Surrogate-model predictions

| compound | space group | system | functional | result |
|---|---|---|---|---|
| bulk 2H-MoS2 | - | Mo monovacancy and a single Ga atom replacing Mo side by side | ML-predicted HSE06 | binding energy (positive if they attract) (Ga_Mo(-1) + v_Mo(-1) → Ga_Mo–v_Mo(-2)) 0.77 eV |
| HfZrO4 | Pc | Ga on O's site next to Sb on Zr's site, an ordered alloy | estimated HSE06 | binding energy (attraction positive) for Ga_O(-1) + Sb_Zr(+1) → Ga_O–Sb_Zr(0) 1.26 eV |
| monoclinic HfO2 | - | Sn on Hf's site next to interstitial Ni | ML-HSE06 | pair binding energy for a Fermi level at mid-gap 0.2 eV |
| zinc-blende ZnTe | - | As_Te-Ta_Zn pair | ML-estimated HSE06 | charge-neutral pair binding energy 2.28 eV |
| zinc-blende GaSb | - | Ti at a Ga site paired with Zn replacing a Ga atom | estimated HSE06 | binding energy for all-neutral constituents 0.99 eV |
| beta-Ga2O3 | - | Li_Ga substitutional defect immediately neighbouring Y substituting for Ga | surrogate HSE06 | pair binding energy at total charge 0 0.57 eV |
| rock-salt MgO | - | P substituting for O next to a V_O vacancy | ML-HSE06 | binding energy (positive if they attract) (P_O(-1) + v_O(0) → P_O–v_O(-1)) 0.37 eV |
| zinc-blende InP | F-43m | C on P's site next to Hf on In's site | estimated HSE06 | binding energy in the neutral charge state 1.77 eV |
| rutile TiO2 | - | Si at a site normally held by Ti directly beside the Mg_Ti substitutional defect | ML-predicted HSE06 | reaction energy gain for Mg_Ti(-2) + Si_Ti(0) → Mg_Ti–Si_Ti(-2) 0.1 eV |
| α-Ge | - | extra Co atom between lattice sites and a single O interstitial side by side | ML-estimated HSE06 | neutral-state association energy 0.35 eV |
| zircon (ZrSiO4) | - | complex of a Sr atom occupying a Si site and an O vacancy | surrogate HSE06 | binding energy of the pair in charge state 0 4.18 eV |
| 4H-SiC | - | Cl_C-O_C complex | surrogate HSE06 | binding energy when E_F lies at mid-gap -0.05 eV |